ML estimates for materials that may not exist.

* BP(001) with a TaV2 overlayer: ML-r2SCAN with HSE06 band edges (remark: this method failed a lab check) Ec − EF at the interface 0.95 eV
* CdZnTe2(001) with a CuS2 overlayer: ML-r2SCAN with HSE06 band edges (remark: this method failed a lab check) Ec − EF at the interface 0.95 eV
* diamond(100) with a LaRh3 overlayer: ML-r2SCAN with HSE06 band edges (remark: this method failed a lab check) Ec − EF at the interface 4.17 eV
* CdZnTe2(110) with a Nb2AlC overlayer: ML-r2SCAN with HSE06 band edges (remark: this method failed a lab check) Ec − EF at the interface 0.37 eV
* ZnO(000-1) with a ZrVSi overlayer: ML-r2SCAN with HSE06 band edges (remark: this method failed a lab check) Ec − EF at the interface 0.18 eV
* SiGe(110) with a TiPt8 overlayer: ML-r2SCAN with HSE06 band edges (remark: this method failed a lab check) Ec − EF at the interface 0.82 eV
* InGaAs2(001) with a ScRu overlayer: ML-r2SCAN with HSE06 band edges (remark: this method failed a lab check) Ec − EF at the interface -0.28 eV
* Si(100) with a BaGe overlayer: ML-r2SCAN with HSE06 band edges (remark: this method failed a lab check) Ec − EF at the interface 0.36 eV
* AlGaN2(000-1) with a Ni2Si overlayer: ML-r2SCAN with HSE06 band edges (remark: this method failed a lab check) Ec − EF at the interface 1.82 eV
* AlN(10-10) with an YGa2 overlayer: ML-r2SCAN with HSE06 band edges (remark: this method failed a lab check) Ec − EF at the interface 2.42 eV
* β-Ga2O3(100) with a NbCrN overlayer: ML-r2SCAN with HSE06 band edges (remark: this method failed a lab check) Ec − EF at the interface 0.30 eV
* InGaP2(001) with a Mn5Si3 overlayer: ML-r2SCAN with HSE06 band edges (remark: this method failed a lab check) Ec − EF at the interface 0.78 eV
* GaAs(110) with a ReSi overlayer: ML-r2SCAN with HSE06 band edges (remark: this method failed a lab check) Ec − EF at the interface 0.60 eV
* Mg on GaN(10-10): ML-r2SCAN with HSE06 band edges (remark: this method failed a lab check) Ec − EF at the interface 1.21 eV
* c-BN(001) with a ScRh overlayer: ML-r2SCAN with HSE06 band edges (remark: this method failed a lab check) Ec − EF at the interface 3.30 eV
* Er2Pt on CdTe(110): ML-r2SCAN with HSE06 band edges (remark: this method failed a lab check; 4f levels left out) Ec − EF at the interface -0.16 eV